Estimates for ideal, clean interfaces

{"formula": "TaN(10-10) [P-6m2]/AgAlO2(10-10) stack", "xc": "ML-predicted r²SCAN+rVV10", "remark": "this method failed a lab check: work of separation", "work of separation (WoS) [J/m²]": 1.15}
{"formula": "Ir(111)/In(101) stack", "xc": "ML-predicted r²SCAN+rVV10", "work of separation (WoS) [J/m²]": 3.31}
{"formula": "RbTmS2(0001)/KI(110) stack", "xc": "ML-predicted r²SCAN+rVV10", "work of separation (WoS) [J/m²]": 0.25}
{"formula": "R-3m KBiS2(10-14) on P-43n Ag3PO4(100)", "xc": "ML-predicted r²SCAN+rVV10", "work of separation (WoS) [J/m²]": 0.84}
{"formula": "Fd-3m SrPd2(110) on P21/c Pd7Se2(001)", "xc": "ML-predicted r²SCAN+rVV10", "work of separation (WoS) [J/m²]": 2.57}
{"formula": "Fm-3m DyH2(111) on Pm-3m TiIr3(111)", "xc": "ML-predicted r²SCAN+rVV10", "work of separation (WoS) [J/m²]": 3.05}
{"formula": "P63/mmc PtSb(10-10) on I4/mcm Fe2B(101)", "xc": "ML-predicted r²SCAN+rVV10", "work of separation (WoS) [J/m²]": 2.08}
{"formula": "Ag2F(10-10)/Co2AlSi2(01-11) stack", "xc": "ML-predicted r²SCAN+rVV10", "work of separation (WoS) [J/m²]": 2.26}